Estimated by a model fitted to DFT

trigonal silica(10-10) covered by tetragonal Sr4P2O(101) by ML-estimated r2SCAN+rVV10 => work of separation per unit area 2 J m-2
hexagonal zirconium(10-11) covered by tetragonal V3B2(201) by ML-estimated r2SCAN+rVV10 => work of separation per unit area 4.4 J m-2
β′-TaRu(101) covered by β-Mo2N(101) by ML-estimated r2SCAN+rVV10 => work of separation per unit area 5.2 J m-2
L12 VIr3(100) covered by tetragonal CoPt(001) by ML-estimated r2SCAN+rVV10 => work of separation per unit area 6.9 J m-2
pyrochlore calcium pyrotantalate (110) covered by tetragonal copper gallium sulfide (110) by ML-estimated r2SCAN+rVV10 => work of separation per unit area 0.7 J m-2
Fddd TiGe2(001) on P63/mcm Y5Si3(0001) by ML-estimated r2SCAN+rVV10 => work of separation per unit area 2.3 J m-2
potassium(110)/O-terminated PtCoO2(0001) (delafossite structure) stack by ML-estimated r2SCAN+rVV10 (remark: this method has passed no lab check, and failed one on pairs that react) => interface separation energy 2.7 J m-2
hexagonal Zr5Si3(10-10) covered by hexagonal hafnium diboride (10-11) by ML-estimated r2SCAN+rVV10 => work of separation per unit area 4.1 J m-2